ML-r2SCAN+rVV10 predicts that the (100) surface plane of Nd$_2$SiSe (I4$_1$/amd, No. 141) has a work function of 3.68 eV.
ML-r2SCAN+rVV10 with HSE06 band edges predicts that a Ni(111) coating on LiTaO$_3$(11$\bar{2}$0) (lithium niobate type) has an electron barrier of 1.56 eV.
ML-r2SCAN, quasi-harmonic to first order predicts that CdAl2Se4 (I-4) has a mean linear thermal expansion at 300 K by r2SCAN of 7.7 10⁻⁶/K.
ML-HSE06 gives a lithium dopant on a scandium site (Li$_\text{Sc}$) in potassium scandium neptunium sulfide (K$_3$Sc$_3$NpS$_8$) (R$\bar{3}$m, No. 166) (remark: further charges may be stable) a transition level above valence band (0/-1) of 0.51 eV.
ML-r2SCAN+rVV10 gives the Ru(10$\bar{1}$1) (P6$_3$/mmc)/GeSe(100) (Pnma) interface (remark: this method failed a lab check) a work of separation of 2.52 J/m².
ML-r2SCAN+rVV10 with HSE06 band edges gives P42/mnm RuO2(100) on Fd-3m Si(100), fit 4 (remark: this method failed a lab check) an electron barrier of 0.78 eV.
ML-r2SCAN+rVV10 gives indium gallium antimonide (InGaSb$_2$) (I4mm, No. 107) a predicted band gap of 0.00 eV.
ML-r2SCAN predicts that SrMg$_2$Ag$_2$ intermetallic (I4/mmm, No. 139) has an energy of formation of -0.21 eV/atom.
an ML model of a dielectric-dependent hybrid with spin–orbit coupling predicts that the K$_{0.5}$Na$_{0.5}$NbO$_3$–SrHf$_{0.5}$Ge$_{0.5}$O$_3$ heterointerface on a (001) KTaO$_3$ substrate (remark: this method failed a lab check) has an electron barrier from the first layer into the second of 3.51 eV.
ML-r2SCAN predicts that PrHfIn (C222) (remark: 4f levels left out) has a predicted band gap of 0.00 eV.
ML-HSE06 predicts that K3Bi2SbTe6 (C2/m) has a predicted band gap of 1.62 eV.
ML-PBEsol+U predicts that Ba$_3$Ti$_3$MnW$_2$O$_{15}$ (P6$_3$mc, No. 186) (remark: without LO-TO splitting) has a top optical phonon of 852 cm-1.
ML-r2SCAN with HSE06 band edges gives a film of Ti$_3$Sb on AlGaN$_2$(10$\bar{1}$0) (remark: this method failed a lab check) an electron barrier of 1.37 eV.
ML-r2SCAN+rVV10 gives amorphous tin zinc zirconium oxide (Sn$_{0.6}$Zn$_{0.29}$Zr$_{0.11}$O$_{1.71}$) (remark: a learned potential made the glass) a density of 6.26 g/cm³.
ML-r2SCAN+rVV10 gives R-3m Sr2NBr(10-14) on Pnma GeSe(100) (remark: this method failed a lab check) a work of separation of 0.79 J/m².
ML-r2SCAN+rVV10 predicts that the (110) surface plane of C$_{18}$H$_{13}$NO (C2/c, No. 15) has a surface energy of 0.11 J/m2.